Machine-learning estimates, not calculations

ML-estimated HSE06 predicts that a complex of a La_Zr substitution and Lu in place of one Zr atom in Hf0.5Zr0.5O2 in hafnia's polar orthorhombic form, with Hf and Zr in alternate (001) planes has an energy released by the reaction La_Zr(0) + Lu_Zr(0) → La_Zr–Lu_Zr(0) of 0.79 eV. surrogate HSE06 gives Nb on Sc's site next to S on O's site in cubic Sc2O3 in Ia-3 a reaction energy gain for Nb_Sc(+1) + S_O(0) → Nb_Sc–S_O(+1) of 0.46 eV. ML-HSE06 predicts that one Fe atom in place of a host In atom adjacent to the F_O substitutional defect in bixbyite In2O3 has a binding energy (Fermi level at the host's own trapped hole's level) of -0.34 eV. ML-HSE06 gives a vacancy of Si next to interstitial Fe in diamond cubic Si in Fd-3m a binding energy of the -2 complex of 1.92 eV. ML-predicted HSE06 hybrid DFT predicts that Ge incorporated on the Ga sublattice paired with vanadium in an interstitial position in β-gallium sesquioxide in C2/m has a binding energy (positive if they attract) (Ge_Ga(+1) + vanadium_i(+3) → Ge_Ga–vanadium_i(+4)) of -1.02 eV. ML-estimated HSE06 gives a single Li interstitial adjacent to the Cl-on-Ge substitution in diamond-cubic Ge a binding energy (attraction positive) for Cl_Ge(0) + Li_i(+1) → Cl_Ge–Li_i(+1) of 0.65 eV. ML-HSE06 predicts that a nearest-neighbor pair of an O interstitial and Mn substituting for Mo in bulk 2H-MoS2 has a binding energy (positive if they attract) (between neutral defects) of 0.19 eV. ML-estimated HSE06 gives the nearest-neighbour pair of one Zr atom in place of a host Zn atom and the Ag_Zn substitutional defect in wurtzite ZnO in P63mc a charge-conserving binding energy for Ag_Zn(-1) + Zr_Zn(+2) → Ag_Zn–Zr_Zn(+1) of 1.06 eV. surrogate HSE06 predicts that the Te_P-Te_P complex in zinc-blende GaP has a E_B (neutral) of -0.41 eV. ML-HSE06 gives substitutional Li on the C site paired with the N_Si substitutional defect at nearest-neighbour distance in 3C-SiC in F-43m a binding energy of the complex formed via Li_C(0) + N_Si(+1) → Li_C–N_Si(+1) of 2.63 eV. ML-estimated HSE06 gives Y on Hf's site next to interstitial Mn in HfO2 in Pca21 a binding energy with the Fermi level at mid-gap of 0.37 eV. surrogate HSE06 gives calcium substituting for aluminum paired with strontium in place of one aluminum atom in wurtzite AlN in P63mc a binding energy (positive if they attract) (Fermi level at the conduction band's bottom) of -0.49 eV. estimated HSE06 predicts that Ga on Ge's site next to Ga on Ge's site in rutile GeO2 has a binding energy evaluated at mid-gap of -0.44 eV. ML-estimated HSE06 predicts that the In_Zr-Li_i complex in monoclinic ZrO2 in P21/c has a binding energy of the complex formed via In_Zr(-1) + Li_i(-1) → In_Zr–Li_i(-2) of 0.28 eV. ML-estimated HSE06 predicts that the nearest-neighbour configuration of an interstitial O atom and substitutional I on the Si site in zinc-blende SiGe (an ordered alloy) has a binding energy at E_F = the valence band's top of 0.1 eV. ML-estimated HSE06 predicts that the N_i defect with Hf on the Y sublattice as its nearest neighbour in bixbyite Y2O3 has a binding energy (positive if they attract) (Hf_Y(+1) + N_i(-2) → Hf_Y–N_i(-1)) of 1 eV. ML-HSE06 predicts that N on As's site next to Nb on Ga's site in zinc-blende GaAs has a binding energy at E_F = the conduction band's bottom of 0.5 eV. surrogate HSE06 predicts that an As_La substitution paired with a C atom at an interstitial site in rhombohedral LaAlO3 in R-3c has an equilibrium binding energy at the conduction band's bottom of 0.13 eV. estimated HSE06 gives a vacancy of O next to interstitial Cu in α-quartz SiO2 a fixed-charge binding energy (q = +4) of -2.41 eV. surrogate HSE06 predicts that a Cr atom at an interstitial site beside a missing Zn atom in InGaZnO4 in P2/m (an ordered alloy) has a binding energy (positive if they attract) (v_Zn(-1) + Cr_i(+3) → v_Zn–Cr_i(+2)) of 4.32 eV. ML-HSE06 predicts that a nearest-neighbor pair of interstitial Cl and Zn in place of one Si atom in Si2N2O in Cmc21 has an equilibrium binding energy at mid-gap of 1.03 eV. ML-predicted HSE06 predicts that the F_C-Mn_i complex in cubic diamond (C) has a complex binding energy for total charge -1 of 6.49 eV. ML-estimated HSE06 predicts that a complex of a single Ga vacancy and the Te_N substitutional defect at nearest-neighbour separation in wurtzite GaN in P63mc has a fixed-charge binding energy (q = 0) of 4.2 eV. ML-estimated HSE06 predicts that Ta on Ga's site next to Zn on Ga's site in CuAu-I ordered InGaAs2 (an ordered alloy) has a complex binding energy, Ta_Ga(+2) + Zn_Ga(-1) → Ta_Ga–Zn_Ga(+1) of 0.53 eV. surrogate HSE06 predicts that substitutional Hf on the Al site with the Cu_i defect as its nearest neighbour in α-Al2O3 has a binding energy (positive if they attract) (Hf_Al(+1) + Cu_i(+2) → Hf_Al–Cu_i(+3)) of -0.7 eV. ML-predicted HSE06 predicts that a complex of substitutional Sc on the Si sublattice and a Cu atom at an interstitial site in hafnon, HfSiO4 has a binding energy (attraction positive) for Sc_Si(0) + Cu_i(+2) → Sc_Si–Cu_i(+2) of 1.33 eV. surrogate HSE06 gives Al on Sn's site next to interstitial Cu in rutile SnO2 in P42/mnm a E_B (neutral) of 3.03 eV. surrogate HSE06 predicts that the 1NN complex of Sr at a site normally held by La with F occupying one O site in hexagonal La2O3 has a binding energy with pair and constituents neutral of 4.8 eV. ML-estimated HSE06 predicts that the La_W-Li_W complex in bulk 2H-WS2 has a binding energy (positive if they attract) (Fermi level at the conduction band's bottom) of -0.67 eV. ML-HSE06 predicts that the O interstitial adjacent to a single Be interstitial in zinc-blende CdTe has a fixed-charge binding energy (q = +2) of 0.35 eV.